Estimated by a model fitted to DFT

surrogate r2SCAN+rVV10 run on I4/mmm MoSi2(101)/Im-3m Nb(110) finished: work of separation = 4.35 J m⁻²
surrogate r2SCAN+rVV10 run on Fm-3m Pd(110)/Pnma LaRhO3(100) (remark: this method failed a lab check: work of separation) finished: work of separation = 2.29 J m⁻²
surrogate r2SCAN+rVV10 run on Fm-3m GeTe(110)/F-43m LiZnN(110) finished: work of separation = 0.95 J m⁻²
surrogate r2SCAN+rVV10 run on I4/mmm Ca4Sb2O(001)/Pnma SrIn2O4(001) finished: work of separation = 1.02 J m⁻²
surrogate r2SCAN+rVV10 run on Immm RbO(011)/C2/c Ta2O5(100) finished: work of separation = 0.5 J m⁻²
surrogate r2SCAN+rVV10 run on I4/mcm TiSb2(101)/P4/nbm BaAl2Te4(100) (remark: this method failed a lab check: work of separation) finished: work of separation = 0.56 J m⁻²
surrogate r2SCAN+rVV10 run on Pm-3m NdCd(100)/Fd-3m HfMo2(100) finished: work of separation = 3.69 J m⁻²
surrogate r2SCAN+rVV10 run on NiSi(111) (MnP structure) covered by Hf(0001) (remark: this method has passed no lab check, and failed one on pairs that react) finished: work of separation = 4.32 J m⁻²
surrogate r2SCAN+rVV10 run on P6/mmm LaGa2(10-11) on Cmcm DyCl3(010) (remark: this method failed a lab check: work of separation) finished: work of separation = 0.6 J m⁻²
surrogate r2SCAN+rVV10 run on P4/mbm Nb3Si2(100)/Pnma TiSi(001) finished: work of separation = 5.21 J m⁻²
surrogate r2SCAN+rVV10 run on Fm-3m MgO(100)/Pm-3m CsCl(100) finished: work of separation = 0.31 J m⁻²
surrogate r2SCAN+rVV10 run on Cmmm Nb5B6(010)/Pnma ZrPtGe(001) finished: work of separation = 4.09 J m⁻²
surrogate r2SCAN+rVV10 run on Im-3m Fe(100)/P63/mmc PdTe(10-10) finished: work of separation = 2.14 J m⁻²
surrogate r2SCAN+rVV10 run on Pmmn CuTe(001)/P-3m1 Sm2O2Se(01-11) (remark: this method failed a lab check: work of separation) finished: work of separation = 0.24 J m⁻²
surrogate r2SCAN+rVV10 run on LaGaO3(010) (orthorhombic perovskite structure) covered by Ba(110) (remark: this method failed a lab check: a work of adhesion's change between two substrates) finished: work of separation = 2.93 J m⁻²
surrogate r2SCAN+rVV10 run on Pm-3m LaSn3(100)/I4/m Ti5Se4(110) finished: work of separation = 1.05 J m⁻²
surrogate r2SCAN+rVV10 run on P63/mmc La(0001)/P63/mmc Tc(0001) finished: work of separation = 3.32 J m⁻²
surrogate r2SCAN+rVV10 run on R-3m PdCoO2(01-15)/Pm-3m LiTl(111) finished: work of separation = 2.62 J m⁻²
surrogate r2SCAN+rVV10 run on P63mc ZnS(10-10) on Cmc21 K2Se3(110) finished: work of separation = 0.4 J m⁻²
surrogate r2SCAN+rVV10 run on I4/mmm Mn2Au(001)/P42/nmc Nb4O5(100) finished: work of separation = 3.21 J m⁻²
surrogate r2SCAN+rVV10 run on Fm-3m DyH2(111) on P42/ncm AuI(001) (remark: this method failed a lab check: work of separation) finished: work of separation = 0.53 J m⁻²
surrogate r2SCAN+rVV10 run on P4/mmm PdHg(111)/F-43m AlSb(110) (remark: this method failed a lab check: work of separation) finished: work of separation = 1.66 J m⁻²
surrogate r2SCAN+rVV10 run on I41/amd YSi2(001)/R-3m NaHoS2(10-14) (remark: this method failed a lab check: work of separation) finished: work of separation = 0.67 J m⁻²
surrogate r2SCAN+rVV10 run on P-6m2 WC(10-11)/Pmmn Cu3Sn(021) finished: work of separation = 2.98 J m⁻²
surrogate r2SCAN+rVV10 run on I-42d CuAlS2(101)/C2/m In2Ge2O7(010) finished: work of separation = 0.93 J m⁻²
surrogate r2SCAN+rVV10 run on Sr(001) on CoO-ended PtCoO2(01−11) (delafossite structure) (remark: this method has passed no lab check, and failed one on pairs that react) finished: work of separation = 2.49 J m⁻²
surrogate r2SCAN+rVV10 run on P21/c Ba3P14(010)/R-3m AgScO2(01-12) finished: work of separation = 0.7 J m⁻²
surrogate r2SCAN+rVV10 run on R-3m PdCoO2(0001)/Pm-3m Ni3Si(100) finished: work of separation = 5.35 J m⁻²
surrogate r2SCAN+rVV10 run on Pnma Ni2Si(100)/C2/m SrBi2O4(100) (remark: this method failed a lab check: work of separation) finished: work of separation = 0.99 J m⁻²
surrogate r2SCAN+rVV10 run on Pm-3m Fe4N(111)/P42/mnm IrO2(101) finished: work of separation = 4.81 J m⁻²
surrogate r2SCAN+rVV10 run on Fm-3m Rh(111) on I4/mmm Gd2BiO2(101) finished: work of separation = 2.27 J m⁻²
surrogate r2SCAN+rVV10 run on Mo-terminated MoB2(0001) (rhombohedral MoB2 structure) covered by Pt(111) (remark: this method has passed no lab check, and failed one on pairs that react) finished: work of separation = 4.96 J m⁻²